Surrogate-model predictions

1. zinc-blende ZnTe, nearest-neighbour configuration of one In atom in place of a host Zn atom and Sc at a site normally held by Zn: surrogate HSE06 fixed-charge binding energy (q = 0) 0.42 eV